Estimated by a model fitted to DFT

- alpha-quartz GeO2, Fe at an interstitial site neighboring a Cl substitutional on O: ML-HSE binding energy Eb (> 0 is attractive) for EF at midgap -0.81 eV
- InGaZnO4 (P2/m), F at an interstitial site neighboring a Ta substitutional on Ga, alloy in an ordered configuration: estimated HSE binding energy Eb (> 0 is attractive) for Ta_Ga²⁺ + F_i⁰ ⇌ (Ta_Ga–F_i)²⁺ 0.33 eV
- α-quartz SiO2 (P3221), Re on Si's site next to S on O's site: ML-predicted HSE binding energy Eb (> 0 is attractive) for EF at the VBM -1.07 eV
- m-HfO2, Cd substitutional on Hf neighboring a C substitutional on Hf: ML-estimated HSE binding energy Eb (> 0 is attractive) for C_Hf²⁻ + Cd_Hf²⁻ ⇌ (C_Hf–Cd_Hf)⁴⁻ -0.13 eV
- Si, Ni at an interstitial site neighboring Cu at an interstitial site: estimated HSE binding energy Eb (> 0 is attractive) for Cu_i⁰ + Ni_i⁰ ⇌ (Cu_i–Ni_i)⁰ 0.18 eV
- alpha-SnO (P4/nmm), Sn-site vacancy neighboring an As substitutional on O: ML-estimated HSE (remark: shallow levels aren't counted) (0/-) thermodynamic transition level below the conduction band edge 0.26 eV
- zinc-blende BAs, interstitial Cr (Cr_i) diffusion, q=+1: ML-r²SCAN migration barrier 2.11 eV
- 4H-SiC (P63mc), Ru substitutional on Si neighboring a P substitutional on C: ML-predicted HSE (remark: shallow levels aren't counted) (0/-) thermodynamic transition level below the conduction band edge 0.1 eV
- beta-Si3N4 (P63/m), B on Si's site next to interstitial Li: estimated HSE (remark: shallow levels aren't counted) (+/0) thermodynamic transition level above the valence band edge 0.15 eV
- bixbyite In2O3, Ge substitutional on In neighboring a Fe substitutional on In: estimated HSE (remark: shallow levels aren't counted) (+/0) thermodynamic transition level above the valence band edge 2.1 eV
- AlN, Zr substitutional on Al neighboring a Sb substitutional on Al: ML-predicted HSE binding energy Eb (> 0 is attractive) for neutral defects 0.97 eV
- fluorite-type CaF2, interstitial Si (Si_i) diffusion, q=0: ML-predicted r²SCAN migration barrier 0.81 eV